Machine-learning estimates, not calculations

Pnma PbCl2(100) with a Cmcm InBr(010) overlayer | surrogate r2SCAN+rVV10 | work of separation per unit area 0.2 J/m²
Fm-3m CaS(100) with a Pa-3 CuS2(100) overlayer | surrogate r2SCAN+rVV10 (remark: this method failed a lab check: work of separation) | work of separation per unit area 0.6 J/m²
F-43m AlAs(100) with an I4/mcm AgAuF4(100) overlayer | surrogate r2SCAN+rVV10 | work of separation per unit area 3.7 J/m²
Fd-3m Si(110) with a P4/nmm LaOBr(001) overlayer | surrogate r2SCAN+rVV10 | work of separation per unit area 0.2 J/m²
I4/mmm Ca2ZnN2(001) with a Fm-3m Cu(100) overlayer | surrogate r2SCAN+rVV10 (remark: this method failed a lab check: work of separation) | work of separation per unit area 1.4 J/m²
I4/m Ti4O5(101) with a P63/mmc Zr(10-11) overlayer | surrogate r2SCAN+rVV10 | work of separation per unit area 3.5 J/m²
Pnma SrCaSi(001) with a Cmcm SrSn(001) overlayer | surrogate r2SCAN+rVV10 (remark: this method failed a lab check: work of separation) | work of separation per unit area 0.9 J/m²
P-3m1 Ta2C(01-11) on P63/mmc Cr2AlC(10-10) | surrogate r2SCAN+rVV10 | work of separation per unit area 2.8 J/m²